Approximate values: calculated results with some random noise added.

The approximate HSE06 number for the migration barrier in the (0 0 1) plane of interstitial nitrogen diffusion in rhombohedral LiTaO3 (R3c, rhombohedral, triply positive) is 1.26 eV.
Entry for a cadmium–selenium defect pair (Cd_In–Se_P) in InP: approximate HSE06 E_bind (neutral pair from neutral constituents, energy cost of separating the pair) = about 1.74 eV.
The approximate HSE06+SOC value of the valence band discontinuity ΔEv (positive if higher in GaAs0.0625Sb0.9375) for the junction between GaAs0.0625Sb0.9375 and Al0.1875Ga0.8125Sb on GaSb(001) is 0.2 eV.
For the segregation energy from bulk Si for Be in place of Ge or Si at the interface of Si0.75Ge0.25 on Si(001) (1.69×10¹⁴ per cm²) (remark: the alloy is an ordered stand-in), the approximate HSE06 value is about -0.32 eV.
Note on Al for Si in plane 4 (site 1, with 2 Ge and 2 Si as neighbours) at a contact of amorphous Ti0.50(Si,Ge)0.50 on Si0.5Ge0.5, sample 14: segregation energy relative to the bulk with approximate r²SCAN (VASP, unrelaxed, k points: 4) is 0.0 eV.
For reference, the approximate r2SCAN segregation energy from bulk In0.5Ga0.5P for As- or P-site N at the In0.5Ga0.5P-on-GaAs(001) interface (sheet concentration of 1.56×10¹⁴ atoms/cm²) is about 0.0 eV.
In the approximate HSE06 description of Ga on In's site next to Zn on In's site in bixbyite In2O3 (Ia-3), the transition level ε(0/-) measured from the VBM is 0.86 eV.
As for a boron–zirconium defect pair (B_Si–Zr_Si) in alpha-quartz SiO2 (remark: the host may rearrange around B_Si–Zr_Si(+1)), the transition level ε(+/0) measured from the VBM with approximate r2SCAN comes out at about -0.43 eV.
Applied to Pnma TiSi (001) on R-3m Bi2Se3 (0001) (remark: this method failed a lab check: a barrier's change between two metals on one substrate), approximate r²SCAN+rVV10 with HSE06 band edges gives the Ec − EF at the interface as about -0.40 eV.
We consider a crystalline W gate electrode on a-HfO2, with 4.5 interfacial O atoms per nm² (remark: a learned potential made the glass), for which the approximate r2SCAN unrelaxed interfacial separation energy per unit area is 3.7 J/m2.
For Li on Zn's site next to N on Se's site in zinc-blende ZnSe (F-43m), the approximate HSE06 E_bind (neutral pair from neutral constituents, energy cost of separating the pair) is 0.47 eV.
For the impurity-vacancy binding energy (positive for attraction) of vacancy-mediated gallium diffusion on the titanium sublattice in hexagonal Ti (P63/mmc, hcp), approximate r2SCAN yields 0.08 eV.
The unrelaxed interfacial separation energy per unit area obtained with approximate r2SCAN for a crystalline PtW gate electrode on a-ZrO2, with 2 interfacial O atoms per nm² (remark: a learned potential made the glass) is about 3.3 J/m2.
Applied to vanadium migration by the interstitial mechanism in TiO2 (P42/mnm, rutile, charge +5) (remark: In r2SCAN a form with the displaced host atom further from the guest, or the host further rearranged, lies up to 0.3 eV below the lowest compact form), approximate r2SCAN gives the migration energy along [0 0 1] as about 0.42 eV.
